Estimates for ideal, clean interfaces

Pna2_1 ZnSiN2(010) deposited on Pbca HfO2(001)
functional: ML-r²SCAN+rVV10
work of separation W_sep: 3.39 J/m2

Pm-3m TiRu(100) deposited on Fm-3m Ir(100)
functional: ML-r²SCAN+rVV10
work of separation W_sep: 6.52 J/m2

Fm-3m RbBr(100) deposited on I222 Ag2BaSnS4(001)
functional: ML-r²SCAN+rVV10
work of separation W_sep: 0.27 J/m2

PdSi(011) (MnP type) with a Na(110) overlayer
functional: ML-r²SCAN+rVV10
remark: this method has passed no lab check, and failed one on pairs that react
work of separation W_sep: 1.57 J/m2